Task: estimate the ML-r2SCAN meta-GGA result for HoRu2Sn2 (I4/mmm, no. 139).
Answer: reflectance at 633 nm 48 %

Task: estimate the ML-r2SCAN+rVV10 result for Ba6Sr4La2Pd3Br (Cmcm, no. 63).
Answer: product of resistivity and electron mean free path along the most favourable axis 43 ×10⁻¹⁶ Ω m²

Task: estimate the ML-r2SCAN meta-GGA result for CoTe5 (P6/mmm, no. 191).
Answer: reflectance at 633 nm 67 %

Q: What does ML-r2SCAN meta-GGA give for HfAu2 (Immm, no. 71)?
A: The imaginary part of the interband dielectric function at 0.75 eV is 23.

Q: What does ML-r2SCAN with spin–orbit coupling give for La2PdS3 (C2/c, no. 15)?
A: The r2SCAN band gap with spin-orbit coupling is 1.2 eV.

Q: What does ML-r2SCAN+rVV10 give for Sr4Se3 (R-3m)?
A: The product of resistivity and electron mean free path along the most favourable axis is 110 ×10⁻¹⁶ Ω m².

Task: estimate the ML-r2SCAN meta-GGA result for Sc2Zn2SiGe3Rh2 (R-3m, no. 166).
Answer: average interband dielectric loss factor ε″ over the 800–2500 nm band 29

Task: estimate the ML-r2SCAN+rVV10 result for Cs2Nb6CuSnSb4 (R3m, no. 160) (remark: probably metallic, and in good metals electrons carry most of the heat).
Answer: minimal lattice thermal conductivity (k_min) 0.44 W/mK

Q: What does ML-r2SCAN and r2SCAN+rVV10 give for SrY2Te4 (Pnma, no. 62)?
A: The ε_ion is 9.

Q: What does ML-r2SCAN+U give for TiRuV2O6 (P1, no. 1) (300 K)?
A: The lattice thermal diffusivity α_L is 3.7 mm²/s.

Q: What does ML-HSEsol give for BaSr2Tc3O9 (I4/mmm, no. 139)?
A: The density is 6.7 g/cm3.

Q: What does ML-r2SCAN+rVV10 give for ThAsSe (P4/nmm, no. 129) (remark: probably metallic, and in good metals electrons carry most of the heat)?
A: The minimal lattice thermal conductivity (k_min) is 0.59 W/mK.

Task: estimate the ML-r2SCAN meta-GGA result for CaLaTh2B8C4 (P4mm, no. 99).
Answer: imaginary part of the interband dielectric function at 5 eV 6.9

Task: estimate the ML-r2SCAN+rVV10 result for cryolite-type Na3ScCl6.
Answer: phonon free energy F_ph(200 K) 2 meV atom⁻¹

Q: What does ML-r2SCAN+rVV10 give for PCdTe3 (P-31m, no. 162) (300 K)?
A: The median mean free path Λ of thermal energy carriers is 18 nm.

Task: estimate the ML-r2SCAN+rVV10 with HSE06 band edges result for P42/mnm Bi2MgO6(100) on P63/mmc MoSe2(0001).
Answer: E_c(Bi2MgO6) - E_c(MoSe2) -1.9 eV